Estimates for ideal, clean interfaces

Q: What does ML-estimated r2SCAN+rVV10 give for Pa(110) (I4/mmm) on top of CdAs2(110) (I4_122) (remark: this method failed a lab check: work of separation)?
A: The work of separation W_sep is 2.6 J/m².

Q: What does ML-estimated r2SCAN+rVV10 give for BaSiF6(11-20) (R-3m) on top of CuAlS2(101) (I-42d)?
A: The work of separation W_sep is 0.42 J/m².

Task: estimate the ML-estimated r2SCAN+rVV10 result for LaRh(010) (Cmcm) on top of LaMg(111) (Pm-3m).
Answer: work of separation W_sep 1.5 J/m²

Q: What does ML-estimated r2SCAN+rVV10 give for YH2(111) (Fm-3m) on top of Ni(110) (Fm-3m)?
A: The work of separation W_sep is 2.8 J/m².

Q: What does ML-estimated r2SCAN+rVV10 give for the interface between Ba(110) and CaCO3(10−14) (calcite type) (remark: this method failed a lab check: a work of adhesion's change between two substrates)?
A: The work of separation W_sep is 0.54 J/m².

Q: What does ML-estimated r2SCAN+rVV10 give for AgBr(110) (Fm-3m) on top of SnSe(010) (Cmcm)?
A: The work of separation W_sep is 0.54 J/m².

Q: What does ML-estimated r2SCAN+rVV10 give for TiSi2(021) (Cmcm) on top of Rb2S(110) (Fm-3m) (remark: this method failed a lab check: work of separation)?
A: The work of separation W_sep is 0.75 J/m².

Task: estimate the ML-estimated r2SCAN+rVV10 result for NiSb(0001) (P6_3/mmc) on top of YPt3(111) (Pm-3m).
Answer: work of separation W_sep 3.29 J/m²

Task: estimate the ML-estimated r2SCAN+rVV10 result for SrN6(001) (Fddd) on top of TlAsS2(001) (P2_1/c).
Answer: work of separation W_sep 0.26 J/m²

Task: estimate the ML-estimated r2SCAN+rVV10 result for LaS(100) (Fm-3m) on top of MoP(0001) (P-6m2).
Answer: work of separation W_sep 2.67 J/m²

Task: estimate the ML-estimated r2SCAN+rVV10 result for P63/mmc SrIn2P2(0001) on I-42d CuInSe2(101).
Answer: work of separation W_sep 1.3 J/m²

Task: estimate the ML-estimated r2SCAN+rVV10 result for Pm-3m ScRh3(100) on Fm-3m CaF2(111) (remark: this method failed a lab check: work of separation).
Answer: work of separation W_sep 0.69 J/m²

Task: estimate the ML-estimated r2SCAN+rVV10 result for the interface between Ti(0001) and Si-terminated Mo5Si3(110) (W5Si3 type) (remark: this method has passed no lab check, and failed one on pairs that react).
Answer: work of separation W_sep 4.65 J/m²

Q: What does ML-estimated r2SCAN+rVV10 give for Sc5Ge3(10-10) (P6_3/mcm) on top of Ti2O(0001) (P-3m1)?
A: The work of separation W_sep is 3.63 J/m².

Q: What does ML-estimated r2SCAN+rVV10 give for Pm-3m LiTl(110) on Fm-3m HfN(100)?
A: The work of separation W_sep is 1.33 J/m².

Task: estimate the ML-estimated r2SCAN+rVV10 result for Ni3N(11-21) (P6_322) on top of ScB2(10-11) (P6/mmm).
Answer: work of separation W_sep 3.74 J/m²